Compound & Space group & Case & Functional & Remark & Result \\
\hline
Zr$_{12}$Al$_{2}$GeC$_{7}$ & P3m1, #156 & - & ML-r2SCAN & - & ω$_{p}$ 2.81 eV \\
Al0.9375Ga0.0625Sb/Cd0.3125Mg0.6875Te on CdTe(110) & - & - & ML-HSE06 + spin-orbit coupling & this method failed a lab check & conduction band step from Al$_{0.9375}$Ga$_{0.0625}$Sb to Cd$_{0.3125}$Mg$_{0.6875}$Te 0.27 eV \\
Th$_{2}$RePt$_{3}$ & P6$_{3}$/mmc, #194 & (11$\bar{2}$2) slab & ML-r²SCAN+rVV10 & - & workfunction 3.65 eV \\
Al$_{0.6875}$Ga$_{0.3125}$N/In$_{0.0625}$Al$_{0.9375}$N interface, (0001) orientation, at the in-plane lattice constant of GaN & - & - & ML-HSE06 + spin-orbit coupling & this method failed a lab check & valence band step from In$_{0.0625}$Al$_{0.9375}$N to Al$_{0.6875}$Ga$_{0.3125}$N 0.14 eV \\
amorphous 65.8TiO$_{2}$–20.1B$_{2}$O$_{3}$–14.1Ta$_{2}$O$_{5}$ (mol%) & - & - & ML-r²SCAN+rVV10 & a learned potential made the glass & energy of formation ΔE$_{f}$ -3.00 eV atom⁻¹ \\
HfScTaTi6B7(1-10) surface & P1 & - & ML-r2SCAN & - & surface energy 2.63 J m⁻² \\
CuGa$_{2}$F$_{7}$ & C2/c, #15 & - & ML-r2SCAN & without LO-TO splitting & highest-frequency Γ mode without LO–TO splitting 634 cm-1 \\
HfAl & R$\bar{3}$m, #166 & (10$\bar{1}$4) slab & ML-r2SCAN & - & workfunction 3.95 eV \\
thorium(IV) phosphide & I$\bar{4}$3d, #220 & - & ML-r2SCAN & - & bulk modulus B 108 GPa \\
Ba$_{9}$Ca$_{3}$Sc$_{8}$O$_{24}$ & Cm, #8 & - & ML-r2SCAN & - & ε(0) 24.9 \\
C12H16Cl2O3S & P-1 & - & ML-HSE06 & - & estimated E$_{g}$ 4.99 eV \\
ScRe2 on Ge(001) & - & - & ML-r2SCAN & - & areal energy density of the interface 0.36 J m⁻² \\
YPt$_{7}$Sb$_{2}$ & I4/mmm, #139 & - & ML-r2SCAN & - & bulk modulus B 173 GPa \\
YbCuB$_{5}$O$_{10}$ & P$\bar{1}$, #2 & - & ML-r2SCAN & without LO-TO splitting & highest-frequency Γ mode without LO–TO splitting 1504 cm-1 \\
Ag4PrLa5 & No. 123 & - & ML-r2SCAN & 4f levels left out & estimated E$_{g}$ 0.00 eV \\
lithium chloride monoammoniate & Cmc2$_{1}$, #36 & - & ML-HSE06 & - & ε$_{∞}$ 2.35 \\